Approximate values: calculated results with some random noise added.

The approximate HSE06 result for the pair binding energy for neutral defects (positive if bound) of a vacancy of Hf next to interstitial Li in monoclinic HfO2 (P21/c) (remark: the host may rearrange around v_Hf–Li_i(0); the host may rearrange around v_Hf(0)) is 6.33 eV.
The short answer is that the approximate HSE06 pair binding energy for neutral defects (positive if bound) for the platinum-arsenic pair (PtSi–AsSi) in diamond cubic elemental silicon (#227) is about 1.07 eV.
When As on Si's site next to interstitial O in diamond cubic Si (Fd-3m) is treated with approximate HSE06, the pair binding energy for neutral defects (positive if bound) is about 0.02 eV.
Going by approximate HSE06, the pair binding energy for neutral defects (positive if bound) for the yttrium-strontium pair (YHf–SrHf) in monoclinic hafnium(IV) oxide (remark: the host may rearrange around Sr_Hf–Y_Hf(0); the host may rearrange around Sr_Hf(0)) should be about 0.52 eV.
